Surrogate-model predictions

Calculations on Li3As (10-10) [P63/mmc] with a NiAl (110) [Pm-3m] overlayer with ML-predicted r²SCAN+rVV10 (remark: this method failed a lab check: work of separation) yield a work of separation of 0.95 J/m².

Calculations on CuInSe2 (110) [I-42d] with a MgAg (100) [Pm-3m] overlayer with ML-predicted r²SCAN+rVV10 (remark: this method failed a lab check: work of separation) yield a work of separation of 1.23 J/m².

With ML-predicted r²SCAN+rVV10, we obtain for Pm-3m LaPb3(100) on P-6m2 ZrTe(10-10) a work of separation of 0.98 J/m².

Calculations on Ba3MgNb2O9 (10-12) [P-3m1] with a Na (100) [Im-3m] overlayer with ML-predicted r²SCAN+rVV10 (remark: this method failed a lab check: work of separation) yield a work of separation of 0.66 J/m².

Calculations on KLaO2 (0001) [R-3m] with a TiRe (111) [Pm-3m] overlayer with ML-predicted r²SCAN+rVV10 (remark: this method failed a lab check: work of separation) yield a work of separation of 0.64 J/m².

Calculations on Pm-3m FeCo(110) on Pnma NaMgF3(010) with ML-predicted r²SCAN+rVV10 (remark: this method failed a lab check: work of separation) yield a work of separation of 0.71 J/m².

With ML-predicted r²SCAN+rVV10, we obtain for NaCl (110) [Fm-3m] with a CdCl2 (0001) [R-3m] overlayer a work of separation of 0.17 J/m².

Calculations on Pmmn Cu3Al(021) on R-3m RbLaO2(10-14) with ML-predicted r²SCAN+rVV10 (remark: this method failed a lab check: work of separation) yield a work of separation of 0.95 J/m².

With ML-predicted r²SCAN+rVV10, we obtain for Na4OI2 (001) [I4/mmm] with a CuInTe2 (001) [I-42d] overlayer a work of separation of 0.19 J/m².

With ML-predicted r²SCAN+rVV10, we obtain for ZnTiO3 (0001) [R-3] with a KNdTe2 (0001) [R-3m] overlayer a work of separation of 0.64 J/m².

Calculations on AlInN2 (100) [Pmc21] [wurtzite (11-20)] with a Pd2B (101) [Pnnm] overlayer with ML-predicted r²SCAN+rVV10 (remark: this method failed a lab check: work of separation) yield a work of separation of 2.09 J/m².

Calculations on Fe (110) [Im-3m] with a NiSi (011) [Pnma] overlayer with ML-predicted r²SCAN+rVV10 yield a work of separation of 3.9 J/m².

With ML-predicted r²SCAN+rVV10, we obtain for CdSe (11-20) [P63mc] with a Nb2Se3 (10-1) [P21/m] overlayer (remark: this method failed a lab check: work of separation) a work of separation of 0.35 J/m².

With ML-predicted r²SCAN+rVV10, we obtain for the NiAl (110)/polar orthorhombic hafnia-type ZrO2 (110) interface (remark: this method failed a lab check: a work of adhesion's change between two substrates) a work of separation of 1.65 J/m².

Calculations on Gd3BiO3 (20-1) [C2/m] with a Th3N4 (01-15) [R-3m] overlayer with ML-predicted r²SCAN+rVV10 yield a work of separation of 1.89 J/m².

Calculations on LaBi (100) [Fm-3m] with a LaSn3 (100) [Pm-3m] overlayer with ML-predicted r²SCAN+rVV10 yield a work of separation of 1.35 J/m².

Calculations on Rb2TeCl6 (100) [Fm-3m] with a Li (110) [Im-3m] overlayer with ML-predicted r²SCAN+rVV10 (remark: this method failed a lab check: work of separation) yield a work of separation of 1.24 J/m².

Calculations on P63/mmc Ti(0001) on Pa-3 MgTe2(100) with ML-predicted r²SCAN+rVV10 (remark: this method failed a lab check: work of separation) yield a work of separation of 2.48 J/m².

Calculations on W2C (111) [Pbcn] with an IrO2 (110) [P42/mnm] overlayer with ML-predicted r²SCAN+rVV10 yield a work of separation of 4.18 J/m².

With ML-predicted r²SCAN+rVV10, we obtain for YMg (110) [Pm-3m] with a Mg (10-10) [P63/mmc] overlayer a work of separation of 1.71 J/m².

With ML-predicted r²SCAN+rVV10, we obtain for LaYO3 (100) [Pnma] with a TaP (101) [I41md] overlayer (remark: this method failed a lab check: work of separation) a work of separation of 2.1 J/m².

With ML-predicted r²SCAN+rVV10, we obtain for Y3TaO7 (100) [C2221] with a CoSi2 (110) [Fm-3m] overlayer (remark: this method failed a lab check: work of separation) a work of separation of 1.21 J/m².

With ML-predicted r²SCAN+rVV10, we obtain for ZrRu (100) [Pm-3m] with a Ta (110) [Im-3m] overlayer a work of separation of 5.4 J/m².

Calculations on the Ta (110)/NiSi (210) interface with ML-predicted r²SCAN+rVV10 (remark: this method has passed no lab check, and failed one on pairs that react) yield a work of separation of 4.24 J/m².